Estimates, from a fitted model

Columns: ML-estimated Debye temperature [K]; ML-estimated atomic volume [Å³ per atom]; ML-estimated formation enthalpy [eV per atom]; ML-estimated total thermal conductivity [W/(m K)]
BaAlFe$_2$GaAs$_4$ is 290 21.3 -0.59 1.9
BaSc2Ir2 is 210 23.2 -0.72 14
Sr$_2$Cu$_{0.99}$Ru$_{0.01}$O$_3$ is 440 14.51 -2.36 3.0
P-6m2 DyCo6P4 is 490 12.19 -0.79 5.2
Cu(PdSe)$_2$ is 220 17.53 -0.30 4.4
Yb$_4$Ru$_2$C$_5$ is 290 14.49 -0.38 4.6
Ce0.99Bi0.01Co1.83As2 is 310 16.77 -0.80 4.5
Sm0.4Gd0.6F3 is 330 13.42 -4.36 2.5
Eu$_{10}$Ge$_3$Pt$_7$ is 170 25.3 -0.96 4.2
V$_4$F$_{20}$As is 280 13.55 -2.72 1.2
LiP$_2$ is 440 18.10 -0.48 3.4
Na$_2$BPd$_3$ is 240 15.65 -0.29 34
Nb$_{0.9}$Mo$_{0.1}$B$_2$ is 840 8.99 -0.71 72
Co$_2$TiMn is 440 12.48 -0.33 34
Cd$_2$Pb is 120 26.1 0.04 24
Mg$_3$ScCl$_3$F$_6$ is 440 15.99 -3.40 3.8
LuFe$_2$Pd$_5$ is 290 15.28 -0.47 24
ClCuPO$_4$ is 340 13.78 -1.51 2.8
Cu$_3$Al$_2$Si$_3$O$_{12}$ is 690 9.64 -2.55 5.3
Y$_2$Zr$_2$O$_7$ is 580 13.08 -3.84 2.2
CrAgB$_3$ is 670 9.24 -0.18 24
K$_2$ZrCd$_{26}$SiPd$_2$ is 190 22.2 -0.13 18
SrCe$_2$S$_4$ is 280 24.4 -2.46 1.3
NdFe4Ga12 is 340 15.86 -0.28 9